Surrogate-model predictions for real and hypothetical materials (not first-principles results)

Within an ML model of a dielectric-dependent hybrid with spin–orbit coupling, the LaGaO$_3$/Ag$_{0.5}$K$_{0.5}$NbO$_3$ heterojunction, pseudomorphic on KNbO$_3$(001) (remark: this method failed a lab check) is found to have a valence band offset (LaGaO$_3$ relative to K$_{0.5}$Ag$_{0.5}$NbO$_3$) of -0.41 eV.